Estimated by a model fitted to DFT

A-La2O3, Cl substituting for O paired with a Na atom occupying a La site; ML-predicted HSE06 (remark: shallow levels aren't counted); thermodynamic +1/-1 level above the valence band 1.1 eV
sphalerite ZnSe, Ca substituting for Zn paired with a single La atom replacing Zn at nearest-neighbour distance; ML-HSE06; binding energy at E_F = the conduction band's bottom 0.01 eV
wurtzite ZnO, Ta at a site normally held by Zn in the first coordination shell of an interstitial Zn atom; ML-predicted HSE06; charge-conserving binding energy for Ta_Zn(+1) + Zn_i(+2) → Ta_Zn–Zn_i(+3) -0.79 eV
θ-Al2O3, Ba on the Al site next to Mg replacing an Al atom; ML-HSE06 (remark: shallow levels aren't counted); transition level above valence band (-1/-2) 2.36 eV
ZrO2 [P42/nmc], Sr migration by the interstitial mechanism, tetragonal, charge +2; ML-predicted HSE06; rate-limiting migration barrier 1.98 eV
wurtzite AlN, Si on the N sublattice in the first coordination shell of a single Mn atom replacing Al; ML-predicted HSE06 (remark: shallow levels aren't counted); ε(+4/+3) referenced to the valence band edge 0.4 eV
bulk hexagonal BN, nearest-neighbor pair of a Cu atom at an interstitial site and Re in place of one B atom; surrogate HSE06; binding energy (positive if they attract) (Re_B(0) + Cu_i(+1) → Re_B–Cu_i(+1)) 1.56 eV
quartz (SiO2) [P3221], Be substituting for Si and N at a site normally held by O side by side; ML-HSE06; binding energy (positive if they attract) (Be_Si(0) + N_O(+1) → Be_Si–N_O(+1)) 3.59 eV
wurtzite GaN, Ag on Ga's site next to C on N's site; ML-predicted HSE06 (remark: shallow levels aren't counted); ε(-1/-2) referenced to the valence band edge 1.76 eV
Pt [Fm-3m], H_Pt-V_Pt pair, fcc; estimated r2SCAN; hopping barrier for long-range diffusion 0.54 eV
CdTe [F-43m], La_int^+3, zinc-blende; ML-estimated r2SCAN; energy barrier for diffusion (excluding formation) 1.02 eV
3C-SiC [F-43m], nearest-neighbor pair of Sb in place of one C atom and substitutional Pt on the Si sublattice; estimated HSE06; binding energy associated with Pt_Si(-2) + Sb_C(+1) → Pt_Si–Sb_C(-1) 1.47 eV
silicon, nearest-neighbor pair of an extra, interstitial Cl atom and Au on the Si site; estimated HSE06; fixed-charge binding energy for Au_Si(-1) + Cl_i(0) → Au_Si–Cl_i(-1) 1.43 eV
monoclinic HfO2, silicon on the oxygen site paired with a Co_i interstitial; ML-HSE06; fixed-charge binding energy for Si_O(0) + Co_i(+1) → Si_O–Co_i(+1) 1.42 eV
2H-WSe2, nearest-neighbour pair of a single I atom replacing Se and the La_W substitutional defect; estimated HSE06; binding energy with the Fermi level at mid-gap 0.69 eV
LiTaO3, interstitial H atom [-1], rhombohedral; ML-predicted r2SCAN; migration barrier 0.74 eV
zinc-blende ZnTe, Cr interstitial [+2]; ML-estimated r2SCAN; migration enthalpy 0.77 eV
beta-Ga2O3, As on Ga's site next to interstitial Ga; surrogate HSE06 (remark: shallow levels aren't counted); transition level above valence band (+3/+1) 3.51 eV
ZnS [F-43m], interstitial Al in charge state +1, zinc-blende; estimated r2SCAN; migration barrier 1.06 eV
diamond (C), K on C's site next to a vacancy of C; estimated HSE06 (remark: shallow levels aren't counted); -3/-4 thermodynamic level below the CBM 0.62 eV
BeO [P63mc], Se migration by the interstitial mechanism, wurtzite, charge -2; surrogate r2SCAN; migration enthalpy 2.22 eV
ZrSiO4 [I41/amd], extra, interstitial Co atom beside a Be atom at an interstitial site; ML-estimated HSE06 (remark: shallow levels aren't counted); transition level above valence band (+4/+3) 2.2 eV
rhombohedral LaAlO3 [R-3c], Sn_La substitutional defect directly beside the Cu_La substitutional defect; ML-estimated HSE06; energy gain upon Cu_La(-1) + Sn_La(+1) → Cu_La–Sn_La(0) 0.46 eV
InGaZnO4 [P2/m], Al_Ga-Ca_Ga pair, an ordered alloy; ML-predicted HSE06 (remark: shallow levels aren't counted); ε(0/-1) above the valence band maximum 0.56 eV